Estimates, from a fitted model

For each compound: ML-estimated coefficient of linear thermal expansion [10⁻⁶/K]; ML-estimated θ_D [K]; ML-estimated formation energy [eV/at.]; ML-estimated shear modulus [gigapascals]; ML-estimated average volume per atom [Å³]
LuSnAsO6: 5.5 460 -2.40 76 11.90
RbP4N7: 8 660 -0.62 83 11.89
Ti(SO4)2: 12 450 -1.90 34.5 12.07
Eu3N8O6V6: 8 450 -1.85 65 12.04
Mg3Nd2Si3O12: 9 570 -3.42 68 11.58
LaCr0.63Ba0.37O3: 11 400 -3.21 66 13.85
Fe0.9934Ti0.0018Mn0.0028O0.6S0.402: 14 360 -1.05 46.6 12.69
Al2Ag3Bi3S9: 12 210 -0.56 19.5 22.5